Estimated by a model fitted to DFT

crystal & case & functional & remark & result \\
\hline
4H-SiC & Cl at an interstitial site directly beside interstitial O & ML-predicted HSE06 & - & binding energy, neutral complex from neutral partners 1.21 eV \\
polar orthorhombic HfO2 & As-on-O substitution immediately neighbouring one Co atom in an interstitial position & ML-predicted HSE06 & - & binding energy for As_O(+1) + Co_i(+2) → As_O–Co_i(+3) 0.42 eV \\
β-Ga2O3 & N substituting for O and interstitial F on neighbouring sites & ML-predicted HSE06 & - & stabilization energy of the pair in N_O(0) + F_i(-1) → N_O–F_i(-1) 0.14 eV \\
corundum (Al2O3) & Te on O's site next to Te on O's site & ML-HSE06 & shallow levels aren't counted & distance of the +3/+2 level below the conduction band 6.82 eV \\